Surrogate-model predictions

[estimated HSE06] β-silicon nitride, complex of antisite silicon on the nitrogen sublattice and a zinc substitutional on silicon (Si(N)–Zn(Si)) (remark: shallow levels aren't counted): Ec − ε(−1/0) = 3.04 eV
[ML-estimated HSE06] C (Fd-3m), Cl on C's site next to interstitial H (remark: shallow levels aren't counted): Ec − ε(+1/+2) = 3.19 eV
[ML-predicted HSE06] C-type yttrium oxide, complex of a tungsten substitutional on yttrium and an yttrium vacancy (W(Y)–V(Y)) (remark: shallow levels aren't counted): Ec − ε(−3/−2) = 0.44 eV
[ML-estimated HSE06] wurtzite AlN (P63mc), Nb on Al's site next to interstitial O (remark: shallow levels aren't counted): Ec − ε(0/+2) = 3.86 eV
[ML-estimated HSE06] diamond cubic Si (Fd-3m), Cr on Si's site next to interstitial Na (remark: shallow levels aren't counted): Ec − ε(+1/+2) = 1.08 eV
[surrogate HSE06] alpha-Al2O3 (R-3c), Ge on Al's site next to interstitial Li (remark: shallow levels aren't counted): Ec − ε(0/+2) = 3.13 eV
[estimated HSE06] monoclinic hafnium oxide, complex of a beryllium substitutional on hafnium and a hafnium vacancy (Be(Hf)–V(Hf)) (remark: shallow levels aren't counted): Ec − ε(−4/−2) = 3.4 eV
[ML-predicted HSE06] m-zirconia, complex of an arsenic substitutional on oxygen and an oxygen self-interstitial (As(O)–Oᵢ) (remark: shallow levels aren't counted): Ec − ε(+1/+3) = 2.68 eV
[ML-predicted HSE06] alpha-quartz GeO2 (P3121), Fe on Ge's site next to P on Ge's site (remark: shallow levels aren't counted): Ec − ε(+1/+2) = 4.97 eV
[ML-predicted HSE06] zinc selenide (ZnSe), complex of a silver substitutional on zinc and a selenium vacancy (Ag(Zn)–V(Se)) (remark: shallow levels aren't counted): Ec − ε(−1/+1) = 0.91 eV
[ML-HSE06] bixbyite indium oxide (Ia3̄), complex of a molybdenum substitutional on indium and an interstitial hydrogen atom (Mo(In)–Hᵢ) (remark: shallow levels aren't counted): Ec − ε(+2/+3) = 0.62 eV
[ML-HSE06] zinc-blende SiGe, complex of a boron substitutional on germanium and a cobalt substitutional on germanium (B(Ge)–Co(Ge)), ordered alloy structure (remark: shallow levels aren't counted): Ec − ε(−1/0) = 0.76 eV
[surrogate HSE06] cuprite cuprous oxide, complex of a beryllium substitutional on copper and a calcium substitutional on copper (Be(Cu)–Ca(Cu)) (remark: shallow levels aren't counted): Ec − ε(0/+2) = 0.82 eV
[ML-HSE06] zinc-blende CdTe (F-43m), I on Te's site next to interstitial Be (remark: shallow levels aren't counted): Ec − ε(+1/+3) = 0.5 eV
[ML-HSE06] HfZrO4 (Pc), B on Hf's site next to Ge on Zr's site, an ordered alloy (remark: shallow levels aren't counted): Ec − ε(−3/−1) = 1.33 eV
[ML-predicted HSE06] monoclinic IGZO (InGaZnO₄) (P2/m), complex of a silver substitutional on zinc and a potassium substitutional on gallium (Ag(Zn)–K(Ga)), ordered alloy structure (remark: shallow levels aren't counted): Ec − ε(0/+1) = 2.57 eV
[surrogate HSE06] gallium nitride (GaN), complex of a tellurium substitutional on nitrogen and an interstitial carbon atom (Te(N)–Cᵢ) (remark: shallow levels aren't counted): Ec − ε(+2/+3) = 2.56 eV
[ML-HSE06] wurtzite beryllium oxide (P6₃mc), complex of a boron substitutional on beryllium and a rhenium substitutional on beryllium (B(Be)–Re(Be)) (remark: shallow levels aren't counted): Ec − ε(+2/+3) = 6.46 eV
[ML-HSE06] germanium (Ge), complex of a substitutional carbon atom and an interstitial chlorine atom (C(Ge)–Clᵢ) (remark: shallow levels aren't counted): Ec − ε(0/+1) = 0.16 eV
[ML-predicted HSE06] zircon-type hafnium silicate, complex of a strontium substitutional on silicon and a tantalum substitutional on hafnium (Sr(Si)–Ta(Hf)) (remark: shallow levels aren't counted): Ec − ε(+1/+2) = 6.53 eV
[ML-HSE06] 2H-molybdenum disulfide (P6₃/mmc), complex of an aluminum substitutional on molybdenum and a sulfur vacancy (Al(Mo)–V(S)) (remark: shallow levels aren't counted): Ec − ε(−3/−2) = 0.22 eV
[surrogate HSE06] 4H-SiC (P63mc), B on Si's site next to Li on C's site (remark: shallow levels aren't counted): Ec − ε(−3/−2) = 0.53 eV
[ML-estimated HSE06] orthorhombic disilicon dinitride oxide (Si₂N₂O) (Cmc2₁), complex of an arsenic substitutional on oxygen and a carbon substitutional on oxygen (As(O)–C(O)) (remark: shallow levels aren't counted): Ec − ε(−1/0) = 3.56 eV
[ML-estimated HSE06] 2H-tungsten diselenide (P6₃/mmc), complex of a bromine substitutional on selenium and a calcium substitutional on tungsten (Br(Se)–Ca(W)) (remark: shallow levels aren't counted): Ec − ε(−2/−1) = 0.66 eV